Estimates, from a fitted model

# ML-estimated band gap [electronvolts]; ML-estimated ion-clamped dielectric constant; ML-estimated Debye characteristic temperature [kelvins]
Rb2Co3(B4O7)4 is 3.78, 2.64, 596
Rb3Bi2Cl9 is 3.02, 3.43, 157
Cs2Ba2SnBr8 is 3.65, 3.30, 128
Y2Si0.99Ge0.01CO7 is 6.58, 3.22, 542
Eu2Sb2Se3O2 is 0.93, 11.4, 205
Cs0.4Rb0.6Ag2PSe4 is 2.22, 6.0, 161
In0.61Ga1.39HgSe4 is 1.84, 7.4, 193
KCdAs0.65Sb0.35 is 0.40, 9.6, 203
CdCuSbSe3 is 1.14, 10.7, 190
BeAg2SnS4 [I-4] is 2.29, 6.1, 257
Ag2Cd(SiS3)2 is 2.80, 5.5, 240
Cs0.05Na2.95YCl6 is 6.40, 2.58, 236
BaAl2Bi2O7 is 3.63, 3.65, 289
Ir0.96Rh0.04P2 is 0.98, 15.6, 511
EuY2S4 is 1.89, 6.1, 296
Sb4PbS3Te4 is 0.49, 26.9, 182
Li0.94Tl0.06LaSiS4 is 3.61, 5.4, 293
KBr0.92Te0.08 is 5.69, 2.40, 165
CdBrCl is 5.03, 3.63, 163
Tb(AsSe2)3 is 1.06, 13.9, 201
OTe is 2.18, 7.5, 221
HfS1.3Se0.7 is 1.64, 7.6, 214
Tl2Sn(InO3)2 [P-3] is 2.75, 4.73, 245
Cs2SnF5.65Cl0.35 is 6.47, 2.07, 171
Ca4Be0.25Mg2.75H14 is 3.96, 4.06, 601
K2Eu(HS)6 is 1.97, 3.79, 210
K0.8Sr1.6S1.8Se0.2 is 3.43, 3.93, 265
Ga0.91In0.09Se is 1.98, 7.4, 209
In2Bi1.6Gd0.4Se2O3 is 1.22, 9.0, 215
YMgO3 is 5.38, 3.61, 586
Al2Si0.06Ge0.94O5 is 7.24, 2.86, 726
Cu2TeS3 [Cc, No. 9] is 1.29, 9.1, 257